SiO2 with a HfSb metal gate / ML-r2SCAN (remark: a learned potential made the glass) / work of adhesion W_ad for rigid separation 0.36 J m⁻²
kieserite (MgSO4·H2O), copper at the magnesium position / ML-HSE06 (remark: further charges may be stable) / (0/1-) defect level above the top of the valence band 4.35 eV
orthorhombic RbCu2TaS4 in Ama2 / ML-r2SCAN and r2SCAN+rVV10 / high-frequency dielectric constant ε_∞ 4.67
Ti13Si3Nb20 in P-6m2 / ML-r2SCAN / G-modulus 37.2 GPa
rhombohedral Na4CeY3S8 in R-3m, (21-31) surface / ML-r2SCAN+rVV10 / specific surface energy 0.72 J m⁻²
trigonal Ni2AlSn2 in P-3m1 / ML-r2SCAN / estimated electronic band gap 0.00 eV
Co43Ni19Fe15B23 amorphous alloy / ML-r2SCAN (remark: a learned potential made the glass) / formation energy per atom (E_form) 0.00 eV atom⁻¹
Sn in Fd-3m, dilute Ag solute / ML-r2SCAN / solution energy referenced to the solute's elemental chemical potential 0.95 eV